These notes report only estimates from a machine-learned model of what the named methods would give, not calculations or measurements. Some random noise has been added.

For a defect pair of H on a lattice site and Zr on a lattice site (H_Si–Zr_Si) in Si-I, the binding energy Eb (neutral defects, isolated defects minus complex) expected from ML-predicted HSE06 hybrid DFT is about 2.71 eV.
The ML-predicted HSE06 hybrid DFT functional places the binding energy (positive if they attract) (between neutral defects) for S on Ge's site next to Sb on Si's site in zinc-blende SiGe (F-43m, an ordered alloy) at 1.33 eV.
Estimated binding energy E_b (neutral pair from neutral constituents, energy cost of separating the pair) for an As–Au defect pair (As_Ge–Au_i) in zinc-blende Si0.5Ge0.5 (F-43m, #216, ordered alloy) (ML-predicted HSE06 hybrid DFT): about 1.03 eV.
Property: association energy (positive if bound) for neutral pair from neutral constituents; system: a complex of vanadium at a substitutional site and F at a substitutional site in diamond cubic Si; ML-predicted HSE06 hybrid DFT value: 2.3 eV.
Next is an Ag interstitial defect complexed with substitutional Na (Ag_i–Na_Ge) in α-Ge, where ML-predicted HSE06 hybrid DFT puts the pair binding energy (neutral pair from neutral constituents, positive if bound) at 3.1 eV.
When Br on Ge's site next to interstitial N in zinc-blende SiGe (F-43m, an ordered alloy) is treated with ML-predicted HSE06 hybrid DFT, the complex binding energy (neutral defects, positive means attraction) is 3.01 eV.
Entry for a complex of one vacancy and two Zn on adjoining lattice sites in silicon (remark: all defects neutral): ML-predicted HSE06 hybrid DFT total binding energy = 3.4 eV.
What does ML-predicted HSE06 hybrid DFT give for the stepwise interstitial binding energy of germanium (Ge) containing the Fe interstitial attached to the Ga2V cluster (remark: all defects neutral)? 2.9 eV.
The E_b for neutral defects (isolated defects minus complex) for Ag on Si's site next to interstitial Al in zinc-blende SiGe (F-43m, an ordered alloy), according to ML-predicted HSE06 hybrid DFT, is 3.0 eV.
Property: neutral-interstitial binding energy; system: a vacant site bordered by one Bi in substitutional positions in diamond cubic Si (Fd-3m) after capturing the B_i defect; ML-predicted HSE06 hybrid DFT value: 5.9 eV.
Density functional theory with ML-predicted HSE06 hybrid DFT puts the binding energy (> 0 is attractive) for neutral pair from neutral constituents for a defect pair of substitutional N and substitutional Mo (NGe–MoGe) in germanium (Ge) at 2.3 eV.
In the ML-predicted HSE06 hybrid DFT description of the Mo_i defect added to a vacancy with three Mg on neighbouring lattice sites in Ge, the attachment energy (one extra neutral interstitial joining a neutral cluster, positive if bound) is about 2.8 eV.
What does ML-predicted HSE06 hybrid DFT give for the full dissociation energy (cost of separating the cluster into a vacancy and individual dopants, all neutral) of a complex of one vacancy and two Zn and two N on adjoining lattice sites in germanium (Ge)? 4.9 eV.
The table lists the ML-predicted HSE06 hybrid DFT total vacancy-dopant binding energy for a cluster of three Mg and one C substituted next to a vacancy in silicon-I (remark: all defects neutral) as 4.6 eV.
For the Fe-Ag pair (Fe_Ge–Ag_i) in diamond-cubic germanium, the ML-predicted HSE06 hybrid DFT Eb (neutral defects, energy released on pairing) is about 1.62 eV.
Applied to the defect in silicon made by adding N at an interstitial site to the vacancy-centred As3V cluster, ML-predicted HSE06 hybrid DFT gives the attachment energy (one extra neutral interstitial joining a neutral cluster, positive if bound) as 1.7 eV.
We consider a single Pt interstitial attached to a complex of one vacancy and two Sb on adjoining lattice sites in diamond cubic silicon, for which the ML-predicted HSE06 hybrid DFT interstitial binding energy (relative to the existing neutral cluster and a distant neutral interstitial, positive if bound) is about 3.6 eV.
